PbS(100) on a KN3(001) substrate; ML-r2SCAN+rVV10 (remark: this method failed a lab check); work of separation: 0.33 J m⁻²
amorphous Si51Al42B7 oxynitride with 13% N; ML-r2SCAN with HSE06's shift (remark: a learned potential made the glass; this method failed a lab check); predicted optical gap E_opt from Tauc extrapolation: 5.95 eV
tungsten (Im-3m, cubic), isolated Ga impurity; ML-r2SCAN meta-GGA; heat of solution with respect to the pure elemental solute: 0.75 eV
MgSe(100) grown on BAsO4(100); ML-r2SCAN+rVV10 with HSE06 band edges; valence band step from BAsO4 to MgSe: 5.69 eV
Ga3Fe2Ge (P21/c, monoclinic); ML-r2SCAN meta-GGA; E_f: -0.01 eV/atom
AlAs0.625Sb0.375/Al0.3125Ga0.6875P on In0.1875Al0.8125As(001); ML-HSE06+SOC (remark: this method failed a lab check); valence band step from Al0.3125Ga0.6875P to AlAs0.625Sb0.375: 0.42 eV
Hf4N3(0001) (R-3m, rhombohedral); ML-DFT (PBEsol); surface energy σ: 2.27 J m⁻²
HoNb7Se8S4 (P6322); ML-HSE06 hybrid DFT (remark: 4f levels left out); predicted electronic band gap: 0.69 eV